ML estimates.

Task: estimate the ML-r2SCAN+U result for HgCu₂Rb₄O₄ in P1.
Answer: maximum integrated spin magnetization within an atomic sphere 0.6 Bohr magnetons